{"formula": "Mg4 O5 V1", "sg": "P-3m1, no. 164", "xc": "ML-HSE06", "estimated bandgap energy [eV]": 3.1}
{"formula": "PtMn5Mg7", "sg": "Imm2", "xc": "ML-r²SCAN", "estimated bandgap energy [eV]": 0.0}
{"formula": "B7 In24 N32 W1", "sg": "P1, no. 1", "xc": "ML-r²SCAN", "formation energy per atom [eV per atom]": -0.2}
{"formula": "zinc orthoarsenite (Zn3As2O6)", "sg": "P-4c2, no. 116", "xc": "ML-r²SCAN", "electron band mass [m_0]": 1.4}